These calculated values have been blurred a little, so none is exact.

The value we adopt for the approximate r2SCAN+rVV10 work of separation of Ru(0001) on top of TiO2(110) (rutile structure) (remark: this method failed a lab check: a work of adhesion's change between two substrates) is about 1.15 J/m².
Within approximate DFT (r2SCAN), the activation energy of diffusion for diffusion of Ta-site Ni via Ta vacancies in bcc Ta (#229) comes to about 4.0 eV.
We report the approximate r2SCAN with HSE06 band edges electron barrier for Y3Si5 on top of Si(111), with segregated Ge (remark: this method failed its lab check) as about 0.57 eV.
Property: hole barrier from the first layer into the second; system: the junction between HgMgTe (Hg fraction 0.6875) and HgCdTe (Hg fraction 0.1875) on CdTe(001); approximate HSE06 + SOC value: 0.14 eV.
Using approximate r2SCAN+rVV10 with HSE06 band edges, we find that the valence offset (film less substrate) for As2Te3(001)/SrZn2P2(0001) is -0.2 eV.
Within approximate hybrid DFT (HSE06), the binding energy (positive if they attract) (between neutral defects) for the Lu–Y complex (LuHf–YHf) in monoclinic HfO2 comes to about 0.95 eV.
This section concerns TaC on top of 4H-SiC(000-1) (remark: this method failed its lab check), whose hole barrier in approximate r2SCAN with HSE06 band edges is about 2.65 eV.
Checked the approximate r2SCAN+rVV10 with HSE06 band edges valence offset (film less substrate) for In2O3(100)/Si2N2O(110) and got about -1.06 eV.
For the work of separation of Bi2Ru2O7(111) deposited on Rh(111), approximate r2SCAN+rVV10 yields about 2.52 J/m².
With approximate hybrid DFT (HSE06), the partition energy (inside Si0.5Ge0.5 less inside Ge) for interfacial Cl_i in Si0.5Ge0.5/Ge(001) (1.55 x 10^14 cm^-2) (remark: the alloy is an ordered stand-in) is -0.19 eV.
The short answer is that the approximate DFT (r2SCAN) migration barrier (in all three dimensions) for vanadium diffusing interstitially in zinc-blende GaP (#216, q = +2, unpaired electrons: 3) is 1.34 eV.
Going by approximate HSE06 (Ansatz, unrelaxed, k points: 2), the segregation energy from the bulk for Ga for Ge in plane 1 (site 3, with 1 Ti, 2 Ge and 1 Si as neighbours) at a contact of amorphous Ti0.33(Si,Ge)0.67 on Si0.5Ge0.5, sample 2 should be -0.21 eV.
The approximate DFT (r2SCAN) number for the top of the highest hop in which the guest moves of diffusion of Ga-site In via Ga vacancies in zinc-blende GaP (#216, q = -3) (remark: The r2SCAN search in 216 sites also met a path whose top is at only about 2.1 eV) is about 1.9 eV.
The short answer is that the approximate HSE06 + SOC hole barrier from the first layer into the second for the junction between AlGaSb (Al fraction 0.125) and InGaAs (In fraction 0.5) on AlP0.375Sb0.625(001) is 0.7 eV.
Evaluating the metastable transition level below conduction band (+2/+1) for the Ti–vacancy complex (TiGa–VO) in monoclinic Ga2O3 with approximate hybrid DFT (HSE06) gives about 2.3 eV.
When the Si–vacancy complex (SiAl–VAl) in zinc-blende AlAs (#216) (remark: Si_Al–v_Al can rearrange into a lower defect) is treated with approximate DFT (r2SCAN), the transition level above valence band (+1/0) is about -0.42 eV.
Result for Ge on (111) Si with C substitution for either Ge or Si at the interface (1.95 x 10^14 cm^-2), approximate hybrid DFT (HSE06) level, segregation energy (from the interior of Si): about -0.1 eV.
